Formula; Symmetry; Method; Resistivity × MFP along the best axis [×10⁻¹⁶ Ω m²]
Y2WRu5Si2; P4/mbm; ML-r²SCAN; 33.4
Pt8IrCoIn4Y; P6_3/mmc; ML-r²SCAN; 17.3